Surrogate-model predictions

{"compound": "P6/mmm ZrB2(0001) on I4/mcm Ir3Si(101)", "method": "surrogate r2SCAN+rVV10", "separation work [J m⁻²]": 6.4}
{"compound": "hexagonal cobalt(0001)/β-ZrMo2O8(11-1) interface", "method": "surrogate r2SCAN+rVV10", "remark": "this method failed a lab check: work of separation", "separation work [J m⁻²]": 1.5}
{"compound": "cubic germanium(110)/orthorhombic BaB2Se6(001) interface", "method": "surrogate r2SCAN+rVV10", "separation work [J m⁻²]": 0.6}
{"compound": "Fd-3m LaPt2(110) on Fd-3m YRh2(110)", "method": "surrogate r2SCAN+rVV10", "separation work [J m⁻²]": 4.1}
{"compound": "hexagonal YGa2(10-11)/tetragonal cadmium silicon arsenide (110) interface", "method": "surrogate r2SCAN+rVV10", "remark": "this method failed a lab check: work of separation", "separation work [J m⁻²]": 1.4}
{"compound": "tetragonal tin(101)/hexagonal niobium nitride (10-10) interface", "method": "surrogate r2SCAN+rVV10", "separation work [J m⁻²]": 1.1}
{"compound": "P4/mmm FePt(100) on P63/mmc NiAs(10-11)", "method": "surrogate r2SCAN+rVV10", "separation work [J m⁻²]": 3.5}
{"compound": "tetragonal krypton difluoride (101)/trigonal praseodymium oxysulfide (01-11) interface", "method": "surrogate r2SCAN+rVV10", "separation work [J m⁻²]": 2.4}
{"compound": "cubic YZn(111)/orthorhombic magnesium tetraboride (100) interface", "method": "surrogate r2SCAN+rVV10", "remark": "this method failed a lab check: work of separation", "separation work [J m⁻²]": 2.7}
{"compound": "cubic ZrRh3(100)/rhombohedral Bi4Te3(10-11) interface", "method": "surrogate r2SCAN+rVV10", "remark": "this method failed a lab check: work of separation", "separation work [J m⁻²]": 2.8}
{"compound": "fcc gold(111)/bcc cesium(111) interface", "method": "surrogate r2SCAN+rVV10", "separation work [J m⁻²]": 1}
{"compound": "orthorhombic perovskite SRO(010)/hexagonal ruthenium(10-11) interface", "method": "surrogate r2SCAN+rVV10", "separation work [J m⁻²]": 3.4}
{"compound": "tetragonal BaCu2O2(001)/cubic Mg3NF3(100) interface", "method": "surrogate r2SCAN+rVV10", "separation work [J m⁻²]": 1.6}
{"compound": "rhombohedral sodium bifluoride (11-20)/hexagonal indium nitride (10-10) interface", "method": "surrogate r2SCAN+rVV10", "separation work [J m⁻²]": 0.8}
{"compound": "orthorhombic titanium digermanide (111)/orthorhombic molybdenum diphosphide (021) interface", "method": "surrogate r2SCAN+rVV10", "separation work [J m⁻²]": 2.2}
{"compound": "Cmcm NbB(001) on F-43m CuI(110)", "method": "surrogate r2SCAN+rVV10", "remark": "this method failed a lab check: work of separation", "separation work [J m⁻²]": 1.7}
{"compound": "rhombohedral B13C2(0001)/hexagonal tungsten carbide (10-10) interface", "method": "surrogate r2SCAN+rVV10", "separation work [J m⁻²]": 4.4}
{"compound": "I41/amd YSi2(001) on Fdd2 Ba3P4(110)", "method": "surrogate r2SCAN+rVV10", "remark": "this method failed a lab check: work of separation", "separation work [J m⁻²]": 1.1}
{"compound": "Cmcm ScSi(010) on P-3m1 Nd2O3(01-11)", "method": "surrogate r2SCAN+rVV10", "remark": "this method failed a lab check: work of separation", "separation work [J m⁻²]": 1.5}
{"compound": "P4/mmm TiAl(001) on Fm-3m K2Se(111)", "method": "surrogate r2SCAN+rVV10", "remark": "this method failed a lab check: work of separation", "separation work [J m⁻²]": 0.3}
{"compound": "Pm-3m LaMg(100) on Cmcm Pd3Te2(110)", "method": "surrogate r2SCAN+rVV10", "separation work [J m⁻²]": 3.1}
{"compound": "Pm-3n V3Sb(100) on Fm-3m ZrN(100)", "method": "surrogate r2SCAN+rVV10", "separation work [J m⁻²]": 2.9}
{"compound": "cubic holmium monotelluride (100)/cubic calcium selenide (100) interface", "method": "surrogate r2SCAN+rVV10", "remark": "this method failed a lab check: work of separation", "separation work [J m⁻²]": 0.9}
{"compound": "hexagonal Ti2AlC(0001)/cubic germanium(100) interface", "method": "surrogate r2SCAN+rVV10", "remark": "this method failed a lab check: work of separation", "separation work [J m⁻²]": 3.2}